Rough figures, taken from calculations and perturbed at random

We ran approximate HSE06 on the calcium-fluorine pair (CaAl–FO) in alpha-aluminium oxide (space group #167) and found that its complex binding energy (Ca_Al× + F_O• -> (Ca_Al-F_O)•, positive if bound) is 0.67 eV.
We ran approximate HSE06 on Be on Ga's site next to interstitial F in wurtzite GaN (space group P63mc) (remark: Be_Ga–F_i(+1) can rearrange into a lower defect; Be_Ga–F_i can rearrange into a lower defect; F_i can rearrange into a lower defect) and found that its complex binding energy (Be_Ga× + F_i• -> (Be_Ga-F_i)•, positive if bound) is 1.29 eV.
We ran approximate HSE06 on the nitrogen-fluorine pair (N_O–F_i) in low quartz (silicon(IV) oxide) (remark: N_O–F_i can rearrange into a lower defect; F_i can rearrange into a lower defect) and found that its complex binding energy (N_O• + F_i× -> (N_O-F_i)•, positive if bound) is 3.19 eV.
We ran approximate HSE06 on the fluorine-scandium pair (FO–ScHf) in monoclinic HfZrO4 (hafnium zirconate) (space group #7) (an ordered alloy) and found that its transition level ε(-1/-2) measured from the VBM is 5.03 eV.
When beryllium hopping between interstitial positions in monoclinic HfO2 (hafnium dioxide) (space group #14) (monoclinic, charge state +2) is calculated with approximate r2SCAN, the migration barrier along [0 0 1] is 0.53 eV.
When Si on Y's site next to a vacancy of O in cubic Y2O3 (space group Ia-3) is calculated with approximate HSE06, the complex binding energy (Fermi level at the host's own trapped hole's level, positive if bound) is 0.08 eV.
We ran approximate r2SCAN on vacancy-assisted diffusion of substitutional indium on titanium sites in cubic TiN (titanium(III) nitride) (space group #225) (rock-salt) and found that its three-dimensional migration energy is 3.32 eV.
We ran approximate HSE06 on the arsenic-phosphorus pair (AsSi–PSi) in diamond cubic elemental silicon (space group #227) and found that its transition level ε(+1/0) measured from the VBM is 0.87 eV.
We ran approximate r2SCAN on germanium hopping between interstitial positions in cubic BN (boron nitride) (space group #216) (zinc-blende, charge state 0) and found that its three-dimensional migration energy is 5.82 eV.
We ran approximate HSE06 on the aluminum-phosphorus pair (AlSi–PSi) in sinoite (disilicon dinitride oxide) and found that its transition level ε(+1/0) measured from the VBM is 0.17 eV.
When the fluorine-oxygen pair (F_i–O_i) in zinc blende SiGe (an ordered alloy) is calculated with approximate HSE06 (remark: F_i can rearrange into a lower defect), the complex binding energy (Fermi level at the conduction band minimum, positive if bound) is 0.31 eV.
We ran approximate HSE06 on the beryllium-silicon pair (BeAl–SiAl) in zinc blende aluminium arsenide (space group #216) and found that its complex binding energy (Fermi level in the middle of the gap, positive if bound) is 0.29 eV.
We ran approximate HSE06 on interstitial H in zinc-blende CdTe (space group F-43m) and found that its transition level ε(+1/-1) measured down from the CBM is 0.82 eV.
We ran approximate r2SCAN on Cu migration by the interstitial mechanism in ZrO2 (space group P42/nmc) (tetragonal, charge +1) (remark: r2SCAN's barrier changed by -1.79 eV from the smaller supercell to the larger, so it may not be converged in the cell's size; With this defect the whole of the smaller supercell can distort from the tetragonal structure, and fall in r2SCAN by 0.7 eV; The lowest form's or the saddle's largest moves, in the smaller cell and then in HSE06, add up to over 0.8 Å, so HSE06's value is less sure) and found that its three-dimensional migration energy is 1.7 eV.
When platinum hopping between interstitial positions in tetragonal HfSiO4 (hafnium(IV) silicate) (space group #141) (zircon-type, charge state 0) is calculated with approximate HSE06, the migration barrier along [0 0 1] is 0.79 eV.
When the chlorine-indium pair (ClO–InZn) in wurtzite zinc monoxide (space group #186) is calculated with approximate HSE06, the complex binding energy (neutral defects, positive if bound) is -1.08 eV.
We ran approximate HSE06 on the fluorine-magnesium pair (FO–MgTi) in tetragonal strontium titanium oxide (remark: sensitive to the host's soft mode; the perfect host can distort, which the reference lacks; the host may rearrange around Mg_Ti(0)) and found that its complex binding energy (neutral defects, positive if bound) is 2.25 eV.
We ran approximate HSE06 on the hafnium-oxygen pair (HfAl–ON) in wurtzite aluminium nitride (space group #186) and found that its transition level ε(-1/-2) measured from the VBM is 4.94 eV.
When N on C's site next to P on C's site in C (space group Fd-3m) is calculated with approximate HSE06, the transition level ε(+2/+1) measured from the VBM is 2.07 eV.
When the arsenic-boron pair (AsGe–BGe) in α-germanium is calculated with approximate HSE06, the complex binding energy (Fermi level in the middle of the gap, positive if bound) is 0.18 eV.
We ran approximate HSE06 on Ta on W's site next to a vacancy of Se in 2H-WSe2 (space group P63/mmc) and found that its complex binding energy (Fermi level in the middle of the gap, positive if bound) is 0.17 eV.
When the antimony-silicon pair (SbGe–SiGe) in rutile germanium oxide is calculated with approximate HSE06, the complex binding energy (Fermi level at the valence band maximum, positive if bound) is 0.18 eV.
When the lanthanum-vacancy pair (LaCa–VCa) in alpha-calcium difluoride is calculated with approximate HSE06 (remark: the host may rearrange around La_Ca–v_Ca(+1); the host may rearrange around v_Ca(0)), the complex binding energy (La_Ca• + V_Ca× -> (La_Ca-V_Ca)•, positive if bound) is 0.3 eV.
When the nitrogen-rhenium pair (NS–ReMo) in 2H-molybdenum(IV) sulfide is calculated with approximate HSE06 (remark: the donor level of Re_Mo is probably too deep), the complex binding energy (neutral defects, positive if bound) is 0.85 eV.
When the vacancy-vacancy pair (VS–VW) in 2H-tungsten(IV) sulfide is calculated with approximate HSE06 (remark: v_S–v_W(-3) may not be converged; at or just beyond a band edge in HSE06), the transition level ε(-2/-3) measured from the VBM is 1.17 eV.
When titanium hopping between interstitial positions in monoclinic Ga2O3 (gallia) (space group #12) (β-phase, charge state +2) is calculated with approximate r2SCAN (remark: In r2SCAN a form with the displaced host atom further from the guest, or the host further rearranged, lies up to 0.2 eV below the lowest compact form; In r2SCAN, at the highest saddle, a mostly filled level lies 0.21 eV above the host's conduction edge, so with that method's gap the defect may not hold this charge there; The program warned of excitonic_instability at the lowest form or on the highest hop, so an electronic state may not be the lowest; At the highest saddle the closed shell isn't the lowest electronic state), the migration barrier along [0 0 1] is 1.12 eV.
We ran approximate r2SCAN on silver hopping between interstitial positions in orthorhombic YF3 (yttrium(III) fluoride) (space group #62) (orthorhombic, charge state +1) and found that its migration barrier along [0 1 0] is 0.55 eV.
When chlorine hopping between interstitial positions in cubic SiC (carborundum) (space group #216) (3C, charge state +1) is calculated with approximate r2SCAN, the three-dimensional migration energy is 1.45 eV.
We ran approximate r2SCAN on vacancy-assisted diffusion of substitutional titanium on iridium sites in cubic Ir (iridium) (space group #225) (fcc) and found that its three-dimensional migration energy is 2.4 eV.
We ran approximate HSE06 on the beryllium-magnesium pair (BeIn–MgIn) in zinc blende indium monophosphide and found that its complex binding energy (Be_In′ + Mg_In′ -> (Be_In-Mg_In)′′, positive if bound) is -0.49 eV.
We ran approximate HSE06 on the germanium-hydrogen pair (Ge_La–H_i) in hexagonal lanthanum(III) oxide (remark: the host may rearrange around Ge_La–H_i(0)) and found that its complex binding energy (Ge_La• + H_i′ -> (Ge_La-H_i)×, positive if bound) is 0.84 eV.
We ran approximate HSE06 on Al on Zn's site next to N on O's site in InGaZnO4 (space group P2/m) (an ordered alloy) (remark: Al_Zn–N_O(+5) has rearranged away from the named sites; Al_Zn–N_O(+5) may not be converged; the host may rearrange around Al_Zn–N_O(+5)) and found that its transition level ε(+5/+1) measured from the VBM is 0.45 eV.